Please note that all values here are machine-learned estimates of the indicated method's results, not actual calculations or measurements. Some random noise has been added.

ML-estimated HSE06 | SiGe, ordered as zinc blende (the real alloy is random) with substitutional Sr on the Si site sitting right next to Li at an interstitial site | pair dissociation energy (energy needed to split the neutral pair into isolated neutral defects) | 2.15 eV
The ML-estimated HSE06 data give the binding energy (separated minus paired, all defects neutral) for the nearest-neighbour pair of one Ga atom in place of a host Si atom and one In atom in place of a host Si atom in Si (Fd-3m) as 0.28 eV.
For the neutral binding energy (referenced to the two isolated neutral defects, positive if pairing is favoured) of the Be_Si substitutional defect next to the O_Si substitutional defect in Si, ML-estimated HSE06 yields 1.83 eV.
For a system consisting of the Ge_Si substitutional defect directly beside the Sc_i defect in silicon, the ML-estimated HSE06 binding energy (drop in energy from two distant neutral defects to one neutral pair) is about 0.1 eV.
The value we adopt for the ML-estimated HSE06 binding energy (drop in energy from two distant neutral defects to one neutral pair) of a complex of Cd on the Si sublattice and a single Ta atom replacing Si at nearest-neighbour separation in Si (Fd-3m) is 1.4 eV.
[ML-estimated HSE06] The binding energy (drop in energy from two distant neutral defects to one neutral pair) for Br at a site normally held by Si and a single Ag atom replacing Si in adjacent positions in the SiGe (F-43m) lattice is about 1.31 eV.
Note that the ML-estimated HSE06 pair dissociation energy (energy needed to split the neutral pair into isolated neutral defects) for the first-neighbour pair formed by Pt at an interstitial site and substitutional Sb on the Si site in Si (Fd-3m) is 0.3 eV.
For the neutral binding energy (referenced to the two isolated neutral defects, positive if pairing is favoured) for the nearest-neighbour configuration of Zn at an interstitial site and Be on the Ge sublattice in Ge (Fd-3m), the ML-estimated HSE06 value is about 2.1 eV.
Density functional theory with ML-estimated HSE06 puts the binding energy of the added interstitial for a monovacancy with four Be substituted in its first shell in silicon after capturing the C interstitial (remark: all defects neutral) at 2.1 eV.
At the ML-estimated HSE06 level, the pair binding energy for an interstitial O atom and one Zn atom in an interstitial position side by side in germanium (remark: all defects neutral) is about 0.7 eV.
When SiGe (F-43m) with Sr occupying one Ge site sitting right next to the Au-on-Si substitution is treated with ML-estimated HSE06, the binding energy (energy released when two neutral defects form a neutral pair) is about 2.1 eV.
Our ML-estimated HSE06 estimate of the interstitial trapping energy (energy before capture minus energy after, neutral charge states throughout) for Ge containing an extra O atom between lattice sites attached to a vacancy decorated with three Ga on adjacent substitutional sites is 2.72 eV.
Based on ML-estimated HSE06, the neutral binding energy (referenced to the two isolated neutral defects, positive if pairing is favoured) for an extra O atom between lattice sites and a single Nb interstitial on neighbouring sites in Ge is estimated at 0.6 eV.
Q: What is the ML-estimated HSE06 interstitial trapping energy for the defect in Si (Fd-3m) made by adding the Cr_i defect to a complex of one vacancy and three Te on adjoining lattice sites (remark: all defects neutral)? A: 1.1 eV.
Q: What is the ML-estimated HSE06 binding energy (neutral pair relative to its separate neutral parts, positive if bound) for a substitutional Mo atom as a nearest neighbour of Ag occupying one Ge site in germanium? A: about 0.3 eV.
The defect-pair binding energy obtained with ML-estimated HSE06 for substitutional Co as a nearest neighbour of one Mg atom in place of a host Si atom in silicon (remark: all defects neutral) is 1.0 eV.
Result for a dopant-vacancy complex of composition Ge2C2V in silicon, ML-estimated HSE06 level, total association energy (energy released when the vacancy and all dopants come together, all species neutral): 2.5 eV.
